{"compound": "Ba2CeSO7", "space_group": "Pnma", "method": "ML-DFT-r2SCAN", "static εr": 18.1}
{"compound": "ZrGeBi24O40", "space_group": "Pca21, #29", "method": "ML-DFT-r2SCAN", "static εr": 49.6}
{"compound": "CaAl2S4", "space_group": "Fddd", "method": "ML-DFT-r2SCAN", "static εr": 9.4}
{"compound": "ZnAlF5·2H2O", "space_group": "Imma", "method": "ML-DFT-r2SCAN", "static εr": 6.27}
{"compound": "Ca8Mn4SnPt3O24", "space_group": "P1, #1", "method": "ML-PBEsol+U", "static εr": 25.0}
{"compound": "MnAg2PtN2O8", "space_group": "P21/c, #14", "method": "ML-r2SCAN and HSE06", "static εr": 8.6}
{"compound": "AgPr2IrO6", "space_group": "P21/c", "method": "ML-r2SCAN and HSE06", "static εr": 19.3}
{"compound": "K2SiSb2", "space_group": "Ibam, #72", "method": "ML-r2SCAN and r2SCAN+rVV10", "static εr": 10.0}
{"compound": "GeTa2O5Se", "space_group": "Cc, #9", "method": "ML-r2SCANh", "static εr": 34.7}
{"compound": "BaMg2FeH8", "space_group": "P2/c, #13", "method": "ML-DFT-r2SCAN", "static εr": 12.4}
{"compound": "K2Te2O7", "space_group": "Imma, #74", "method": "ML-DFT-r2SCAN", "static εr": 11.7}
{"compound": "CdMn7In16O32", "space_group": "Cm, #8", "method": "ML-DFT-r2SCAN", "static εr": 12.0}
{"compound": "Cs2MnFe2CoF12", "space_group": "Imma", "method": "ML-r2SCAN+U and HSE06", "static εr": 8.9}
{"compound": "Al2GeTe", "space_group": "I-42d, #122", "method": "ML-r2SCANh", "static εr": 11.8}
{"compound": "CuRhAsO6", "space_group": "Cc, #9", "method": "ML-r2SCAN+U and HSE06", "static εr": 17.7}
{"compound": "YIr(CN)4", "space_group": "I4/m, #87", "method": "ML-DFT-r2SCAN", "static εr": 6.51}